Output of a DFT surrogate for known or invented materials (not calculations):

Calculations on C26H26Te2 [#2] with ML-r2SCAN + SOC yield an E_g (r2SCAN+SOC) of 2.21 eV. Calculations on SnMnNa2O4 [#13] with ML-r2SCAN+U yield an energy separation to the next valence band of the same spin of 0.021 eV.